Estimated by a model fitted to DFT

Q: What does ML-r2SCAN+rVV10 give for LaSeF(10-10) (P63/mmc)/NdOBr(001) (P4/nmm)?
A: The ideal work of separation is 0.5 J m⁻².

Task: estimate the ML-r2SCAN+rVV10 result for P63/mmc Dy(10-11) on Fm-3m TiN(100).
Answer: ideal work of separation 2.32 J m⁻²